Within ML-r2SCAN+rVV10, CuPd(110) on MoSi2(110) (molybdenum disilicide structure) (remark: this method failed a lab check) is found to have a separation work of 3.8 J m-2.

Within ML-r2SCAN+rVV10, Pt(001) deposited on molybdenum disilicide-structured WSi$_2$(110) (remark: this method failed a lab check) is found to have a separation work of 5.0 J m-2.

Within ML-r2SCAN+rVV10, TiN(001) deposited on SrO-terminated cubic perovskite-structured SrTiO$_3$(001) (remark: this method failed a lab check) is found to have a separation work of 0.8 J m-2.

Sb(0001) deposited on rutile-structured OsO$_2$(110) was studied in ML-r2SCAN+rVV10 (remark: this method failed a lab check), where its separation work equals 1.3 J m-2.

Pd(001) deposited on zircon-structured HfSiO$_4$(100) was studied in ML-r2SCAN+rVV10 (remark: this method failed a lab check), where its separation work equals 1.1 J m-2.

Al(111) deposited on ζ-Fe2N-structured W$_2$C(101) was studied in ML-r2SCAN+rVV10 (remark: this method failed a lab check), where its separation work equals 3.4 J m-2.

Within ML-r2SCAN+rVV10, NiAl(110) deposited on TiO$_2$(100) (rutile type) (remark: this method failed a lab check) is found to have a separation work of 0.8 J m-2.

Within ML-r2SCAN+rVV10, CuPd(110) on AlN(11−20) (wurtzite structure) (remark: this method failed a lab check) is found to have a separation work of 2.1 J m-2.

CuAu(101) deposited on orthorhombic perovskite-structured LaInO$_3$(001) was studied in ML-r2SCAN+rVV10 (remark: this method failed a lab check), where its separation work equals 1.2 J m-2.

CuPd(110) deposited on rock salt-structured VN(110) was studied in ML-r2SCAN+rVV10 (remark: this method failed a lab check), where its separation work equals 3.1 J m-2.

Rh(111) deposited on orthorhombic perovskite-structured NaTaO$_3$(120) was studied in ML-r2SCAN+rVV10 (remark: this method failed a lab check), where its separation work equals 1.0 J m-2.

V(110) on Hf-ended SrHfO3(101) (orthorhombic perovskite structure) was studied in ML-r2SCAN+rVV10 (remark: this method failed a lab check), where its separation work equals 2.1 J m-2.